Rough figures, taken from calculations and perturbed at random

| Compound | Space group | System | Method | Remark | Result |
|---|---|---|---|---|---|
| HfZrO4 | Pc | vacancy of Hf next to a vacancy of O, an ordered alloy | approximate HSE | v_Hf–v_O(-4) may not be converged; v_Hf–v_O(-6) may not be converged | (−4/−6) charge transition level above the VBM 5.28 eV |
| α-quartz silica | P3_221 | C_O | approximate HSE | - | (−1/−2) charge transition level above the VBM 5.35 eV |
| monoclinic hafnium oxide | P2_1/c | Mg_Hf-Cu_i associate | approximate HSE | - | (0/−1) charge transition level above the VBM 3.56 eV |
| 2H-aluminum nitride | - | S_N-Zn_Al associate | approximate HSE | - | (+1/0) charge transition level above the VBM -0.09 eV |
| cubic yttrium oxide | Ia-3 | V_O-V_Y associate | approximate HSE | the host may rearrange around v_O–v_Y(+2) | (+2/−1) charge transition level above the VBM 1.32 eV |
| c-silicon | - | Zn_Si-Si_i associate | approximate HSE | Zn_Si–Si_i(+1) has rearranged away from the named sites; Zn_Si–Si_i(0) has rearranged away from the named sites | (+1/0) charge transition level above the VBM 0.66 eV |
| wurtzite GaN | P63mc | Fe on Ga's site next to interstitial N | approximate HSE | - | (+1/0) charge transition level above the VBM 1.7 eV |
| beta-Si3N4 | P63/m | Mg on Si's site | approximate HSE | - | (−1/−2) charge transition level above the VBM 1.13 eV |
| cubic gallium arsenide | - | Mg_Ga-V_As associate | approximate HSE | - | (0/−1) charge transition level above the VBM 1.1 eV |
| hexagonal lanthanum oxide | P-3m1 | Ge_La-Si_La associate | approximate HSE | - | (+2/0) charge transition level above the VBM 2.91 eV |
| cubic scandium oxide | - | Mg_Sc-V_Sc associate | approximate HSE | - | (0/−1) charge transition level above the VBM 1.41 eV |
| IGZO (InGaZnO4) | P2/m | Zn_Ga-H_i associate, ordered alloy | approximate HSE | - | (+1/0) charge transition level above the VBM 0.3 eV |
| monoclinic ZrO2 | P21/c | N on O's site next to Nb on Zr's site | approximate HSE | N_O–Nb_Zr(+5) may not be converged | (+5/+3) charge transition level above the VBM 1.69 eV |
| molybdenite (molybdenum disulfide) | P6_3/mmc | V_Mo-V_S associate | approximate HSE | v_Mo–v_S(-3) may not be converged | (−2/−3) charge transition level above the VBM 1.45 eV |
| α-Al2O3 | R-3c | C on Al's site next to Zn on Al's site | approximate HSE | C_Al–Zn_Al(-3) has rearranged away from the named sites; the host may rearrange around C_Al–Zn_Al(-3) | (−2/−3) charge transition level above the VBM 5.79 eV |
| 4H-silicon carbide | - | P_Si-O_i associate | approximate HSE | - | (+1/−1) charge transition level above the VBM 2.18 eV |